{"compound": "ScRh2Ge2", "space_group": "P-3m1", "method": "ML-HSE06", "formation energy from the elements [eV/atom]": -0.82}
{"compound": "Hf6Al9Ag6Bi4Pd15", "space_group": "I-4m2", "method": "ML-r²SCAN", "formation energy from the elements [eV/atom]": -0.63}